At the ML-DFT-r2SCAN level, Ag4 La5 Y1 (space group No. 123) shows an imaginary part of the interband dielectric function at 3 eV of 7.39. At the ML-DFT-r2SCAN level, Co2PdGe2 (space group Pm) shows an imaginary part of the interband dielectric function at 3 eV of 12.9. At the ML-DFT-r2SCAN level, LaMg7Al5 (space group F222) shows an imaginary part of the interband dielectric function at 3 eV of 10.5. At the ML-DFT-r2SCAN level, Mg1 Np6 S10 Sn6 Zn1 (space group No. 12) shows an imaginary part of the interband dielectric function at 3 eV of 8.4. According to ML-DFT-r2SCAN, Ca2 Ga2 Ge5 Pt4 (space group No. 12) has an imaginary part of the interband dielectric function at 3 eV of 13.8. According to ML-DFT-r2SCAN, Ba1 Cu1 Zn2 (space group No. 166) has an imaginary part of the interband dielectric function at 3 eV of 4.71. According to ML-DFT-r2SCAN, Er7 Ge2 Lu1 Pd4 Si2 (space group No. 187) has an imaginary part of the interband dielectric function at 3 eV of 11.4. According to ML-DFT-r2SCAN, Cu2 Os1 Sc8 (space group No. 12) has an imaginary part of the interband dielectric function at 3 eV of 12.8. According to ML-DFT-r2SCAN, Ag4 Ga3 Y4 (space group No. 139) has an imaginary part of the interband dielectric function at 3 eV of 9.0. At the ML-DFT-r2SCAN level, Al1 Au3 Nb2 (space group No. 123) shows an imaginary part of the interband dielectric function at 3 eV of 14.5. According to ML-DFT-r2SCAN, Pd4Ga3Si (space group I4/mmm) has an imaginary part of the interband dielectric function at 3 eV of 10.3. According to ML-DFT-r2SCAN, Ca3 Se8 Y4 (space group No. 12) has an imaginary part of the interband dielectric function at 3 eV of 0.565. According to ML-DFT-r2SCAN, Sc2NiPdGa4 (space group Amm2) has an imaginary part of the interband dielectric function at 3 eV of 13.6. According to ML-DFT-r2SCAN, Ir1 Pr2 Zn1 (space group No. 11) has an imaginary part of the interband dielectric function at 3 eV of 13.8. At the ML-DFT-r2SCAN level, Ca2 Sr1 (space group No. 63) shows an imaginary part of the interband dielectric function at 3 eV of 1.92. At the ML-DFT-r2SCAN level, Ga2 Rh7 Sr3 (space group No. 2) shows an imaginary part of the interband dielectric function at 3 eV of 10.4. According to ML-DFT-r2SCAN, HfRhGa2 (space group P4/nmm) has an imaginary part of the interband dielectric function at 3 eV of 14.9. According to ML-DFT-r2SCAN, Mo1 Nb8 (space group No. 139) has an imaginary part of the interband dielectric function at 3 eV of 19.6. At the ML-DFT-r2SCAN level, Ga1 La2 Sn1 (space group No. 38) shows an imaginary part of the interband dielectric function at 3 eV of 12.3. At the ML-DFT-r2SCAN level, Ca4Sb2N (space group I4/mmm) shows an imaginary part of the interband dielectric function at 3 eV of 2.64. According to ML-DFT-r2SCAN, Ba7Ir12Si12 (space group R-3m) has an imaginary part of the interband dielectric function at 3 eV of 11.1. At the ML-DFT-r2SCAN level, Li2Zn5Si4Ir4Rh2 (space group P4/mbm) shows an imaginary part of the interband dielectric function at 3 eV of 11.9. At the ML-DFT-r2SCAN level, La5 Ru1 Si2 (space group No. 55) shows an imaginary part of the interband dielectric function at 3 eV of 14.7. At the ML-DFT-r2SCAN level, As4 Ni15 V1 (space group No. 123) shows an imaginary part of the interband dielectric function at 3 eV of 12.7.